Estimates for ideal, clean interfaces

Within ML-r²SCAN+rVV10, ZrC(100) (Fm3̄m)/V₃Sb(110) (Pm3̄n) is found to have an ideal work of separation of 3.79 J/m².
Within ML-r²SCAN+rVV10, a Re(0001) coating on rutile-structured TiO₂(100) (remark: this method failed a lab check: a work of adhesion's change between two substrates) is found to have an ideal work of separation of 1.37 J/m².
Within ML-r²SCAN+rVV10, a Be(0001) coating on C54-structured TiSi₂(010) (remark: this method has passed no lab check, and failed one on pairs that react) is found to have an ideal work of separation of 2.55 J/m².
Within ML-r²SCAN+rVV10, Ni₃S₂(101̄1) (R32)/BaSnO₃(100) (Pm3̄m) (remark: this method failed a lab check: work of separation) is found to have an ideal work of separation of 1.37 J/m².
Within ML-r²SCAN+rVV10, Ru₂Si(001) (Pnma)/Ir₃Si(001) (I4/mcm) is found to have an ideal work of separation of 4.67 J/m².
Within ML-r²SCAN+rVV10, P4/mmm FePt(100) on Fm-3m TaC(100) is found to have an ideal work of separation of 3.26 J/m².
Within ML-r²SCAN+rVV10, ScF₃(110) (Pm3̄m)/TiS₃(101̄) (P2₁/m) is found to have an ideal work of separation of 0.41 J/m².
Cu₃Al(001) (Pmmn)/Cs₂PtC₂(101̄0) (P3̄m1) was studied in ML-r²SCAN+rVV10 (remark: this method failed a lab check: work of separation), where its ideal work of separation equals 0.64 J/m².